Estimated by a model fitted to DFT

{"compound": "monoclinic ZrO2", "system": "Cu on Zr's site next to Sc on Zr's site", "method": "ML-HSE06", "remark": "shallow levels aren't counted", "transition level for -1/-2 relative to the VBM [eV]": 1.39}
{"compound": "monoclinic HfO2", "space_group": "P21/c", "system": "Mn interstitial paired with an O_i interstitial", "method": "surrogate HSE06", "remark": "shallow levels aren't counted", "ε(-2/-3) − E_V [eV]": 4.81}
{"compound": "HfZrO4", "space_group": "Pc", "system": "nearest-neighbor pair of a H_i interstitial and a Ba_Zr substitution, an ordered alloy", "method": "ML-HSE06", "remark": "shallow levels aren't counted", "+2/+1 charge-state transition energy above the VBM [eV]": 0.62}
{"compound": "corundum (Al2O3)", "system": "Cl at an O site next to a Mn interstitial", "method": "ML-HSE06", "remark": "shallow levels aren't counted", "+4/+3 ionization level above the VBM [eV]": 1.37}
{"compound": "2H-MoS2", "space_group": "P63/mmc", "system": "first-neighbour pair formed by As substituting for Mo and Sn on the Mo sublattice", "method": "surrogate HSE06", "remark": "shallow levels aren't counted", "0/-1 level, VBM-referenced [eV]": 0.11}
{"compound": "wurtzite GaN", "space_group": "P63mc", "system": "N vacancy beside a Cl atom occupying a N site", "method": "ML-predicted HSE06", "remark": "shallow levels aren't counted", "transition level above valence band (+3/+2) [eV]": 1.97}
{"compound": "4H-SiC", "system": "Sn substituting for C and S at a site normally held by C side by side", "method": "ML-HSE06", "remark": "shallow levels aren't counted", "(+2/+1) level measured from the valence band maximum [eV]": 2.57}
{"compound": "quartz-type GeO2", "system": "Fe substituting for Ge next to Si on the Ge site", "method": "estimated HSE06", "remark": "shallow levels aren't counted", "+2/+1 level, VBM-referenced [eV]": 0.08}
{"compound": "wurtzite AlN", "space_group": "P63mc", "system": "K_Al-Sc_Al complex", "method": "ML-predicted HSE06", "remark": "shallow levels aren't counted", "+2/+1 level relative to the VBM [eV]": 0.29}
{"compound": "zinc-blende ZnS", "space_group": "F-43m", "system": "nearest-neighbour pair of Mo at a site normally held by Zn and the O interstitial", "method": "surrogate HSE06", "remark": "shallow levels aren't counted", "position of the +2/0 level above the VBM [eV]": 0.9}
{"compound": "silicon", "system": "Pd on Si's site next to interstitial Na", "method": "ML-predicted HSE06", "remark": "shallow levels aren't counted", "+1/0 level, VBM-referenced [eV]": 0.52}
{"compound": "zircon (ZrSiO4)", "system": "S substituting for O next to the Mn_i defect", "method": "estimated HSE06", "remark": "shallow levels aren't counted", "thermodynamic charge transition level (+1/0) from the valence band [eV]": 4.46}